Estimates from a network trained on simulations for known or invented materials (not calculations):

With ML-r2SCAN+rVV10 with HSE06 band edges, we obtain for Ni (111)/1L α-In2Se3 (octahedral In down) (remark: this method failed a lab check) an n-type SBH of -0.3 eV.

Calculations on Ga (010)/1L HfS2 with ML-r2SCAN+rVV10 with HSE06 band edges (remark: this method failed a lab check) yield an n-type SBH of 0.3 eV.